# Predictions of a model fitted to DFT for materials that may not exist

Formula	Symmetry	Method	Calculated density [g/cm^3]
MnCuRbCl5	#15	ML-r²SCAN+U+rVV10	3.09
In2Al3Mn	#65	ML-DFT-r2SCAN	5.39
AgCuTaMg3Y3	#174	ML-DFT-r2SCAN	5.64
Li4In7GaGe4Sb4	P2	ML-r²SCAN+rVV10	5.54